formula  symmetry  case  functional  remark  result
Sr5La3Ga4Pd17  F-43m, #216  -  ML-DFT (r2SCAN)  -  G 32.8 GPa
Y2Th10Sc2Ni7  P63/mmc, #194  neutral scandium vacancy, Sc-rich  ML-DFT (PBEsol)  -  defect formation energy 1.87 eV
melt-quenched amorphous germanium-arsenic-sulfur (33 at.% Ge, 39 at.% As and 28 at.% S)  -  -  ML-r2SCAN+rVV10  a learned potential made the glass  density 4.19 g/cm3
Cd(0001) on LiF(110) (rock salt structure)  -  -  ML-r2SCAN+rVV10 with HSE06 band edges  -  Schottky barrier to the conduction band 5.78 eV
I4/mcm Ta2B(001) on Fm-3m NiO(100)  -  -  ML-r2SCAN+rVV10 with HSE06 band edges  this method failed a lab check  Schottky barrier to the conduction band 2.08 eV
FrRbS  R-3m, #166  (11-20) surface plane  ML-r2SCAN+rVV10  -  specific surface energy 0.29 J m-2
Ti2AlGe2Mo2AsO16  Cmmm, #65  -  ML-r2SCAN+rVV10  -  predicted bandgap 0.48 eV
LiSi3S6  P2/c, #13  -  ML-r2SCAN+rVV10  -  electron effective mass m* 1.21 m_e